crystal & functional & remark & n-type Schottky barrier height [eV] \\
\hline
Ru₂B₃ in contact with F-terminated diamond (111) & ML-r2SCAN with HSE06 band edges & this method failed a lab check & 0.93 \\
FeB₄ in contact with 3C-SiC (110) & ML-r2SCAN with HSE06 band edges & this method failed a lab check & 0.53 \\
TaS₂ in contact with O-terminated diamond (001) & ML-r2SCAN with HSE06 band edges & this method failed a lab check & 2.65 \\
YNi₃ in contact with Ge (110) & ML-r2SCAN with HSE06 band edges & this method failed a lab check & 0.46 \\
HfGa₂ in contact with ZnS (110) & ML-r2SCAN with HSE06 band edges & this method failed a lab check & 1.22 \\
Ta₅Si₃ in contact with diamond (111) & ML-r2SCAN with HSE06 band edges & this method failed a lab check & 4.23 \\
PtZn in contact with c-BN (001) & ML-r2SCAN with HSE06 band edges & this method failed a lab check & 3.39 \\
NbAl₃ in contact with Si (001) & ML-r2SCAN with HSE06 band edges & this method failed a lab check & 0.37 \\
Pt₂Ga₃ in contact with GaAs (001) & ML-r2SCAN with HSE06 band edges & this method failed a lab check & 0.74 \\
NbRh3 on Ge(110) & ML-r2SCAN with HSE06 band edges & this method failed a lab check & 0.58 \\
YCu₂ in contact with ZnS (001) & ML-r2SCAN with HSE06 band edges & this method failed a lab check & 0.84 \\
TaPt₃ in contact with AlN (000-1) & ML-r2SCAN with HSE06 band edges & this method failed a lab check & 2.64 \\